Estimates for ideal, clean interfaces

{"compound": "Pbcn V2C(010) on Fm-3m Na2Te(111)", "method": "ML-estimated r²SCAN+rVV10", "remark": "this method failed a lab check: work of separation", "work of separation [J/m²]": 0.99}
{"compound": "Fd-3m MgCu2(100) on Pnma Nb2C(100)", "method": "ML-estimated r²SCAN+rVV10", "work of separation [J/m²]": 3.39}
{"compound": "cubic Pd3Sn(111)/cubic CaSe(100) junction", "method": "ML-estimated r²SCAN+rVV10", "remark": "this method failed a lab check: work of separation", "work of separation [J/m²]": 0.98}
{"compound": "tetragonal Hf2Si(211)/hcp Er(0001) junction", "method": "ML-estimated r²SCAN+rVV10", "work of separation [J/m²]": 2.89}
{"compound": "orthorhombic LaScO3(001)/cubic Rb2Se(110) junction", "method": "ML-estimated r²SCAN+rVV10", "work of separation [J/m²]": 0.71}
{"compound": "cubic Yb(110)/cubic CdTe(110) junction", "method": "ML-estimated r²SCAN+rVV10", "remark": "this method failed a lab check: work of separation", "work of separation [J/m²]": 1.61}
{"compound": "cubic MgSe(100)/orthorhombic Bi2SiO5(110) junction", "method": "ML-estimated r²SCAN+rVV10", "work of separation [J/m²]": 0.4}
{"compound": "bcc Na(110)/trigonal Ti3O(0001) junction", "method": "ML-estimated r²SCAN+rVV10", "work of separation [J/m²]": 1.31}
{"compound": "cubic NiAl(111)/monoclinic Zn3Mo2O9(001) junction", "method": "ML-estimated r²SCAN+rVV10", "remark": "this method failed a lab check: work of separation", "work of separation [J/m²]": 1.82}
{"compound": "Ni(111) on top of Mg-terminated KMgF3(001)", "method": "ML-estimated r²SCAN+rVV10", "remark": "this method failed a lab check: a work of adhesion's change between two substrates", "work of separation [J/m²]": 0.59}
{"compound": "cubic YZn(111)/orthorhombic Rb2P3(001) junction", "method": "ML-estimated r²SCAN+rVV10", "remark": "this method failed a lab check: work of separation", "work of separation [J/m²]": 0.8}
{"compound": "Cmcm NbB(010) on P-3m1 SrMg2N2(0001)", "method": "ML-estimated r²SCAN+rVV10", "remark": "this method failed a lab check: work of separation", "work of separation [J/m²]": 2.06}
{"compound": "cubic Co2MnGa(100)/tetragonal HfO2(001) junction", "method": "ML-estimated r²SCAN+rVV10", "remark": "this method failed a lab check: work of separation", "work of separation [J/m²]": 1.72}
{"compound": "fcc Cu(111)/antifluorite Na2O(110) junction", "method": "ML-estimated r²SCAN+rVV10", "remark": "this method failed a lab check: work of separation", "work of separation [J/m²]": 1.1}
{"compound": "fcc Rh(100)/orthorhombic AuSn4(110) junction", "method": "ML-estimated r²SCAN+rVV10", "work of separation [J/m²]": 3.36}
{"compound": "cubic LiZn(100)/cubic SrF2(111) junction", "method": "ML-estimated r²SCAN+rVV10", "remark": "this method failed a lab check: work of separation", "work of separation [J/m²]": 0.49}
{"compound": "Pm-3m LaPd3(110) on Fm-3m Au(110)", "method": "ML-estimated r²SCAN+rVV10", "work of separation [J/m²]": 3.33}
{"compound": "Y(0001) on top of MgWO4(010)", "method": "ML-estimated r²SCAN+rVV10", "remark": "this method failed a lab check: a work of adhesion's change between two substrates", "work of separation [J/m²]": 2.32}
{"compound": "cubic SrTiO3(100)/tetragonal Cs2HgO2(001) junction", "method": "ML-estimated r²SCAN+rVV10", "work of separation [J/m²]": 0.38}
{"compound": "Pm-3n Mo3Ga(111) on Pm-3m TmAu(100)", "method": "ML-estimated r²SCAN+rVV10", "work of separation [J/m²]": 3.51}
{"compound": "Pm-3m MgPd(100) on Pnma Sr2Si(100)", "method": "ML-estimated r²SCAN+rVV10", "remark": "this method failed a lab check: work of separation", "work of separation [J/m²]": 1.84}
{"compound": "cubic SrSe(100)/pyrite-type RuTe2(100) junction", "method": "ML-estimated r²SCAN+rVV10", "work of separation [J/m²]": 0.46}
{"compound": "orthorhombic Cu2SnTe3(101)/tetragonal RbN3(100) junction", "method": "ML-estimated r²SCAN+rVV10", "remark": "this method failed a lab check: work of separation", "work of separation [J/m²]": 0.33}
{"compound": "Pm-3m PaIr3(111) on R-3m MgB9N(0001)", "method": "ML-estimated r²SCAN+rVV10", "remark": "this method failed a lab check: work of separation", "work of separation [J/m²]": 5.26}